Estimated by a model fitted to DFT

At the ML-predicted r2SCAN+rVV10 level, Ba2TiSi2O8(110) (P4bm) on AlInN2(100) (Pmc21) [wurtzite (11-20)] shows an interfacial work of separation of 1.74 J/m^2.
At the ML-predicted r2SCAN+rVV10 level, Ag(001) on MgWO4(−111) (wolframite structure) (remark: this method failed a lab check: a work of adhesion's change between two substrates) shows an interfacial work of separation of 0.58 J/m^2.
At the ML-predicted r2SCAN+rVV10 level, Fe4N(111) (Pm-3m) on ZrRh3(100) (Pm-3m) shows an interfacial work of separation of 4.78 J/m^2.
At the ML-predicted r2SCAN+rVV10 level, Ba2CaWO6(110) (I4/m) on Sr2Nb2O7(010) (Cmc21) shows an interfacial work of separation of 0.93 J/m^2.
According to ML-predicted r2SCAN+rVV10, Pnma FeB(210) on Pm-3m ThRh3(100) has an interfacial work of separation of 4.74 J/m^2.
According to ML-predicted r2SCAN+rVV10, PdCu3(100) (Pm-3m) on MgS(100) (Fm-3m) (remark: this method failed a lab check: work of separation) has an interfacial work of separation of 1.14 J/m^2.
At the ML-predicted r2SCAN+rVV10 level, F-43m SiC(110) on Pnnm RuSb2(110) shows an interfacial work of separation of 2.12 J/m^2.
According to ML-predicted r2SCAN+rVV10, Ti2GaN(0001) (P63/mmc) on MgCN2(01-12) (R-3m) (remark: this method failed a lab check: work of separation) has an interfacial work of separation of 1.56 J/m^2.
According to ML-predicted r2SCAN+rVV10, P-6m2 NbN(10-10) on P63/mmc MgMoN2(0001) (remark: this method failed a lab check: work of separation) has an interfacial work of separation of 2.28 J/m^2.
At the ML-predicted r2SCAN+rVV10 level, Pmmn Cu3Sn(001) on Pnnm Zr2Se(010) shows an interfacial work of separation of 2.33 J/m^2.
At the ML-predicted r2SCAN+rVV10 level, P-4m2 InGaP2(100) [zincblende (110)] on Fm-3m CaF2(110) shows an interfacial work of separation of 0.82 J/m^2.
According to ML-predicted r2SCAN+rVV10, Pbcn W2C(111) on Pm-3m ErMg(100) has an interfacial work of separation of 3.79 J/m^2.
According to ML-predicted r2SCAN+rVV10, P63/mmc InSe(0001) on I-42d CuInSe2(110) has an interfacial work of separation of 0.19 J/m^2.
According to ML-predicted r2SCAN+rVV10, LaRu2(100) (Fd-3m) on RhSi(100) (P213) has an interfacial work of separation of 3.25 J/m^2.
According to ML-predicted r2SCAN+rVV10, WSi2(110) (I4/mmm) on Tb2O2Te(103) (I4/mmm) (remark: this method failed a lab check: work of separation) has an interfacial work of separation of 1.49 J/m^2.
At the ML-predicted r2SCAN+rVV10 level, YAg(100) (Pm-3m) on HfZrO4(001) (P-1) [baddeleyite (001)] (remark: this method failed a lab check: work of separation) shows an interfacial work of separation of 3.2 J/m^2.
According to ML-predicted r2SCAN+rVV10, a TiAl(101)/rock salt-structured HfN(110) stack (remark: this method has passed no lab check, and failed one on pairs that react) has an interfacial work of separation of 3.35 J/m^2.
According to ML-predicted r2SCAN+rVV10, GaSb(110) (F-43m) on Rh2S3(010) (Pbcn) has an interfacial work of separation of 1.38 J/m^2.
At the ML-predicted r2SCAN+rVV10 level, ZrO2(001) (P42/nmc) on ZnV2O6(001) (C2/m) shows an interfacial work of separation of 1.31 J/m^2.
According to ML-predicted r2SCAN+rVV10, K2Te(110) (Fm-3m) on WSe2(0001) (P63/mmc) has an interfacial work of separation of 0.28 J/m^2.
According to ML-predicted r2SCAN+rVV10, Fe2B(001) (I4/mcm) on BiOF(001) (P4/nmm) (remark: this method failed a lab check: work of separation) has an interfacial work of separation of 1.18 J/m^2.
At the ML-predicted r2SCAN+rVV10 level, YMg(111) (Pm-3m) on Mg4Ta2O9(0001) (P-3c1) (remark: this method failed a lab check: work of separation) shows an interfacial work of separation of 2.17 J/m^2.
At the ML-predicted r2SCAN+rVV10 level, LaNbO4(22-1) (C2/c) on InSe(0001) (P63/mmc) shows an interfacial work of separation of 0.46 J/m^2.
According to ML-predicted r2SCAN+rVV10, MoP(0001) (P-6m2) on YScO3(001) (Pnma) (remark: this method failed a lab check: work of separation) has an interfacial work of separation of 2.18 J/m^2.